Surrogate-model predictions

ML-hybrid DFT (HSE06) run on zinc blende indium(III) phosphide (F-43m, #216), complex of a B substitutional on In and a Mn substitutional on In (BIn–MnIn) (remark: shallow levels aren't counted) finished: charge-state transition level (0/1-) referenced to the VBM = 0.51 eV
estimated hybrid DFT (HSE06) run on beta-Ga2O3 (C2/m), Nb on Ga's site next to interstitial Na (remark: shallow levels aren't counted) finished: charge-state transition level (2+/1+) referenced to the VBM = 3.17 eV
ML-estimated hybrid DFT (HSE06) run on zinc-blende SiGe (F-43m), F on Ge's site next to P on Si's site, an ordered alloy (remark: shallow levels aren't counted) finished: charge-state transition level (0/1-) referenced to the VBM = 1.01 eV
estimated hybrid DFT (HSE06) run on ferroelectric orthorhombic hafnia, complex of interstitial Cu and an O interstitial (Cu_i–O_i) (remark: shallow levels aren't counted) finished: charge-state transition level (0/1-) referenced to the VBM = 2.74 eV
ML-predicted hybrid DFT (HSE06) run on 2H-aluminum nitride, complex of a Be substitutional on Al and interstitial Na (Be_Al–Na_i) (remark: shallow levels aren't counted) finished: charge-state transition level (1+/0) referenced to the VBM = 0.38 eV
surrogate hybrid DFT (HSE06) run on zinc blende gallium(III) arsenide, complex of interstitial C and interstitial Cr (C_i–Cr_i) (remark: shallow levels aren't counted) finished: charge-state transition level (1+/0) referenced to the VBM = 0.7 eV
ML-hybrid DFT (HSE06) run on monoclinic ZrO2 (P21/c), Al on Zr's site next to interstitial Cl (remark: shallow levels aren't counted) finished: charge-state transition level (0/1-) referenced to the VBM = 2.67 eV
ML-estimated hybrid DFT (HSE06) run on rutile stannic oxide (P4_2/mnm, #136), complex of a C substitutional on O and a F substitutional on O (CO–FO) (remark: shallow levels aren't counted) finished: charge-state transition level (5+/3+) referenced to the VBM = 1.11 eV
surrogate hybrid DFT (HSE06) run on α-aluminum oxide (R-3c, #167), complex of a Ta substitutional on Al and an Y substitutional on Al (TaAl–YAl) (remark: shallow levels aren't counted) finished: charge-state transition level (1-/2-) referenced to the VBM = 7.35 eV
ML-estimated hybrid DFT (HSE06) run on wurtzite zinc oxide, pair made of the carbon interstitial and a substitutional boron impurity at the zinc site (remark: shallow levels aren't counted) finished: charge-state transition level (3+/2+) referenced to the VBM = 0.73 eV
estimated hybrid DFT (HSE06) run on HfZrO4 (Pc), Na on Hf's site next to Y on Hf's site, an ordered alloy (remark: shallow levels aren't counted) finished: charge-state transition level (0/1-) referenced to the VBM = 1.03 eV
ML-predicted hybrid DFT (HSE06) run on wurtzite gallium(III) nitride, complex of a Ge substitutional on Ga and interstitial Be (Ge_Ga–Be_i) (remark: shallow levels aren't counted) finished: charge-state transition level (3+/1+) referenced to the VBM = 2.68 eV
surrogate hybrid DFT (HSE06) run on cubic scandia (Ia-3, #206), complex of a Cd substitutional on Sc and a Sn substitutional on Sc (CdSc–SnSc) (remark: shallow levels aren't counted) finished: charge-state transition level (0/2-) referenced to the VBM = 4.56 eV
ML-hybrid DFT (HSE06) run on diamond cubic Si (Fd-3m), Pd on Si's site next to interstitial Co (remark: shallow levels aren't counted) finished: charge-state transition level (1+/0) referenced to the VBM = 0.48 eV
ML-estimated hybrid DFT (HSE06) run on alpha-quartz silicon dioxide (P3_221, #154), complex of a Ge substitutional on Si and a P substitutional on O (GeSi–PO) (remark: shallow levels aren't counted) finished: charge-state transition level (2+/1+) referenced to the VBM = 1.31 eV
ML-hybrid DFT (HSE06) run on 4H-SiC (P63mc), vacancy of C next to interstitial Mn (remark: shallow levels aren't counted) finished: charge-state transition level (1+/0) referenced to the VBM = 1.82 eV
ML-estimated hybrid DFT (HSE06) run on Cu2O (Pn-3m), C on O's site next to Mn on Cu's site (remark: shallow levels aren't counted) finished: charge-state transition level (1+/0) referenced to the VBM = 0.64 eV
ML-predicted hybrid DFT (HSE06) run on h-BN (P63/mmc), Ba on B's site next to Cl on N's site (remark: shallow levels aren't counted) finished: charge-state transition level (2+/1+) referenced to the VBM = 0.57 eV
ML-estimated hybrid DFT (HSE06) run on rhombohedral LAO, complex of a Li substitutional on La and the O vacancy (LiLa–VO) (remark: shallow levels aren't counted) finished: charge-state transition level (1-/2-) referenced to the VBM = 4.4 eV
ML-predicted hybrid DFT (HSE06) run on rutile TiO2 (P42/mnm), Sn on Ti's site next to interstitial Cr (remark: shallow levels aren't counted) finished: charge-state transition level (1+/0) referenced to the VBM = 3.08 eV
ML-estimated hybrid DFT (HSE06) run on tetragonal germania, complex of a Sn substitutional on Ge and interstitial C (Sn_Ge–C_i) (remark: shallow levels aren't counted) finished: charge-state transition level (1+/0) referenced to the VBM = 2.94 eV
estimated hybrid DFT (HSE06) run on hexagonal lanthana (P-3m1, #164), complex of a Ga substitutional on O and a Sb substitutional on La (GaO–SbLa) (remark: shallow levels aren't counted) finished: charge-state transition level (1-/2-) referenced to the VBM = 4.26 eV
surrogate hybrid DFT (HSE06) run on tetragonal SrTiO3 (I4/mcm), Ge on Sr's site next to Hf on Ti's site (remark: shallow levels aren't counted) finished: charge-state transition level (0/2-) referenced to the VBM = 3.34 eV
surrogate hybrid DFT (HSE06) run on Si2N2O (Cmc21), P on Si's site next to interstitial Cu (remark: shallow levels aren't counted) finished: charge-state transition level (1-/2-) referenced to the VBM = 5.17 eV
ML-hybrid DFT (HSE06) run on beta-silicon nitride, complex of a Ga substitutional on N and a Mg substitutional on Si (GaN–MgSi) (remark: shallow levels aren't counted) finished: charge-state transition level (3+/2+) referenced to the VBM = 0.51 eV
ML-estimated hybrid DFT (HSE06) run on bixbyite indium(III) oxide (Ia-3, #206), complex of a Br substitutional on O and a Si substitutional on O (BrO–SiO) (remark: shallow levels aren't counted) finished: charge-state transition level (7+/5+) referenced to the VBM = 0.99 eV
ML-hybrid DFT (HSE06) run on α-calcium fluoride, complex of a N substitutional on F and an O substitutional on F (NF–OF) (remark: shallow levels aren't counted) finished: charge-state transition level (1-/2-) referenced to the VBM = 5.55 eV
ML-hybrid DFT (HSE06) run on IGZO (P2/m, #10), complex of a B substitutional on In and Zn on the Ga site (BIn–ZnGa), alloy with ordered site occupancy (remark: shallow levels aren't counted) finished: charge-state transition level (0/1-) referenced to the VBM = 0.87 eV
ML-estimated hybrid DFT (HSE06) run on diamond-cubic Ge (Fd-3m), Sb on Ge's site next to interstitial K (remark: shallow levels aren't counted) finished: charge-state transition level (2+/0) referenced to the VBM = 0.66 eV
ML-predicted hybrid DFT (HSE06) run on HfSiO4 (I41/amd), Cl on O's site next to La on Hf's site (remark: shallow levels aren't counted) finished: charge-state transition level (2+/1+) referenced to the VBM = 0.11 eV
ML-predicted hybrid DFT (HSE06) run on zinc telluride (F-43m, #216), complex of an Al substitutional on Zn and a Cl substitutional on Te (AlZn–ClTe) (remark: shallow levels aren't counted) finished: charge-state transition level (2+/0) referenced to the VBM = 1.31 eV
ML-predicted hybrid DFT (HSE06) run on cubic boron arsenide (F-43m, #216), complex of a Cl substitutional on As and interstitial N (Cl_As–N_i) (remark: shallow levels aren't counted) finished: charge-state transition level (1+/0) referenced to the VBM = 1.2 eV